Machine-learning estimates, not calculations

Within ML-HSE06, the +6 state of the interstitial Mo atom in Sc2O3 (Ia-3) (bixbyite) is found to have a kinetic barrier to long-range diffusion of 2.61 eV.
Within surrogate r2SCAN, Te_i^+2 in SnO (tetragonal) is found to have a migration barrier of 0.93 eV.
W substituting Ge and migrating via a Ge vacancy in the +2 charge state in Ge (Fd-3m) (diamond-cubic) was studied in ML-estimated HSE06, where its rate-limiting migration barrier equals 1.77 eV.
Within ML-estimated HSE06, diffusing Mn interstitials in charge state +3 in GaN (P63mc) (wurtzite) is found to have a diffusion barrier of 1.37 eV.
Vacancy-mediated nitrogen diffusion in HfO2 (Pca21) (polar orthorhombic, on O's site, paired with a vacancy of O, charge +1) was studied in ML-HSE06, where its migration barrier equals 1.3 eV.
N_O–V_O pair, q = -1 in ZrO2 (P42/nmc) (tetragonal) was studied in estimated HSE06, where its migration barrier equals 2.54 eV.
Cd interstitial with charge 0 in α-Al2O3 was studied in surrogate r2SCAN, where its activation energy for migration equals 1.29 eV.
Nb migration by the interstitial mechanism in SiGe (F-43m) (ordered zinc-blende, charge +2) was studied in ML-predicted HSE06, where its long-range migration barrier equals 2.15 eV.
Within ML-estimated r2SCAN, H_int in the -1 charge state in zinc-blende InP is found to have a rate-limiting migration barrier of 1.17 eV.
Within ML-predicted r2SCAN, B(i) in rock-salt ZrN is found to have a migration barrier of 1.7 eV.
The 0 state of interstitial Co atoms in YF3 (orthorhombic) was studied in ML-predicted r2SCAN, where its long-range migration barrier equals 0.63 eV.
Au_C + V_C complex in charge state -1 in 3C-SiC was studied in surrogate HSE06, where its activation energy for migration equals 5.24 eV.
Ga(i) carrying total charge -1 in zinc-blende ZnTe was studied in estimated r2SCAN, where its activation energy for migration equals 0.82 eV.
Within ML-r2SCAN, Zr_Ag + V_Ag complex in Ag (fcc) is found to have a long-range migration barrier of 0.74 eV.
La interstitial with charge +3 in BN (P63/mmc) (hexagonal) was studied in ML-predicted r2SCAN, where its migration enthalpy equals 1.07 eV.
Within ML-predicted r2SCAN, N interstitial, q = +1 in α-quartz SiO2 is found to have a migration barrier of 1.51 eV.
The 0 state of Fe atom at an interstitial site in GeO2 (P3121) (α-quartz) was studied in ML-estimated r2SCAN, where its long-range migration barrier equals 0.37 eV.
Within ML-estimated HSE06, mobile interstitial Mo [+4] in anatase TiO2 is found to have an activation energy for migration of 1.82 eV.
C migration by the vacancy mechanism in GaP (F-43m) (zinc-blende, on Ga's site, paired with a vacancy of Ga, charge -2) was studied in surrogate HSE06, where its rate-limiting migration barrier equals 2.94 eV.
Within ML-estimated r2SCAN, the Zr interstitial [+2] in SnO2 (rutile) is found to have a migration barrier of 1.55 eV.
Within ML-r2SCAN, Li on Zn moving with a neighbouring V_Zn in the -3 charge state in ZnS (F-43m) (zinc-blende) is found to have a migration barrier of 1.17 eV.
Within ML-r2SCAN, Sc migration by the interstitial mechanism in GaAs (F-43m) (zinc-blende, charge +1) is found to have a migration barrier of 1.43 eV.
Within ML-predicted r2SCAN, the Te_O–V_O complex carrying total charge 0 in wurtzite ZnO is found to have a hopping barrier for long-range diffusion of 2.78 eV.
Within estimated r2SCAN, the Y_Be-V_Be pair in charge state -1 in BeO (wurtzite) is found to have a migration barrier of 3.12 eV.
Within surrogate r2SCAN, Se interstitial, q = +2 in YOF (R-3m) (rhombohedral) is found to have an activation energy for migration of 1.66 eV.
Vacancy-mediated Nb_C (V_C partner) in TiC (rock-salt) was studied in estimated r2SCAN, where its activation energy for migration equals 4.77 eV.
Within ML-estimated HSE06, Na_i in charge state +1 in MgO (Fm-3m) (rock-salt) is found to have a kinetic barrier to long-range diffusion of 1.27 eV.
Within ML-r2SCAN, Sn_int with charge +2 in ZnSe (F-43m) (zinc-blende) is found to have a diffusion barrier of 1 eV.
Within surrogate r2SCAN, the Sb interstitial, q = +3 in CaF2 (fluorite-type) is found to have an activation energy for migration of 2.11 eV.
Within ML-r2SCAN, mobile interstitial La with charge +3 in WS2 (bulk 2H) is found to have an energy barrier for diffusion (excluding formation) of 1.5 eV.
Within surrogate r2SCAN, Mn substituting Si and migrating via a Si vacancy carrying total charge -1 in Si (diamond-cubic) is found to have a migration enthalpy of 1.35 eV.
Within ML-estimated r2SCAN, the As interstitial [-1] in C (diamond-cubic) is found to have a diffusion barrier of 5 eV.